Task: estimate the ML-r2SCAN with HSE06 band edges result for silicon incorporated on the tellurium sublattice (SiTe) in tellurium dioxide in P2_12_12_1 (under the most favorable growth conditions for the defect) (remark: further charges may be stable).
Answer: formation energy for EF in the middle of the band gap 3.1 eV

Q: What does ML-r2SCAN with HSE06 band edges give for a potassium vacancy defect (VK) in K2PbHfTe4 in P2/m (under the most favorable growth conditions for the defect) (remark: further charges may be stable)?
A: The formation energy for EF in the middle of the band gap is -0.1 eV.

Task: estimate the ML-r2SCAN with HSE06 band edges result for thallium on the zinc site (TlZn) in Tl2ZnSe2S2 in Pnma (under the most favorable growth conditions for the defect) (remark: further charges may be stable).
Answer: formation energy for EF in the middle of the band gap 0.3 eV

Task: estimate the ML-r2SCAN with HSE06 band edges result for a copper vacancy defect (VCu) in LiCu3MgSi2S7 in Cc (under the most favorable growth conditions for the defect) (remark: further charges may be stable).
Answer: formation energy for EF in the middle of the band gap -0.3 eV

Q: What does an ML model of the study of a defect (r2SCAN, against HSE06's band edges) give for Ga on Ag's site in NaAgF2 in R-3m (remark: further charges may be stable)?
A: The defect formation energy E_f (EF at midgap, most favorable chemical potentials) is 3.1 eV.

Q: What does ML-r2SCAN with HSE06 band edges give for nitrogen incorporated on the sulfur sublattice (NS) in ordered CuAlSe1.5S0.5 in C2 (under the most favorable growth conditions for the defect) (remark: further charges may be stable)?
A: The formation energy for EF in the middle of the band gap is 1.4 eV.

Q: What does ML-r2SCAN with HSE06 band edges give for chlorine incorporated on the oxygen sublattice (ClO) in andalusite (Al2SiO5) (under the most favorable growth conditions for the defect) (remark: further charges may be stable)?
A: The formation energy for EF in the middle of the band gap is 1.4 eV.

Q: What does an ML model of the study of a defect (r2SCAN, against HSE06's band edges) give for nickel incorporated on the cobalt sublattice (NiCo) in cobalt antimony sulfide in P2_13 (remark: further charges may be stable)?
A: The defect formation energy E_f (EF at midgap, most favorable chemical potentials) is 0.5 eV.